Values estimated by a neural network (not simulated directly).

Calculations on amorphous Si53B42Co5 with ML-r²SCAN (remark: a learned potential made the glass) yield a formation energy of 0.23 eV/atom.